Machine-learning estimates, not calculations

Q: What does surrogate r2SCAN+rVV10 give for the aluminum(100) [Fm-3m]/dinickel germanide (001) [Pnma] interface?
A: The work of separation W_sep is 3.7 J/m².

Q: What does surrogate r2SCAN+rVV10 give for the MnIr(110) [P4/mmm]/zinc pyrovanadate (111) [C2/m] interface (remark: this method failed a lab check: work of separation)?
A: The work of separation W_sep is 2.07 J/m².

Q: What does surrogate r2SCAN+rVV10 give for the Zr2Se(010) [Pnnm]/calcium magnesium nitride (0001) [P-3m1] interface (remark: this method failed a lab check: work of separation)?
A: The work of separation W_sep is 1.74 J/m².

Q: What does surrogate r2SCAN+rVV10 give for the Ir3Ge7(100) [Im-3m]/Ni3Sn4(001) [C2/m] interface?
A: The work of separation W_sep is 2.11 J/m².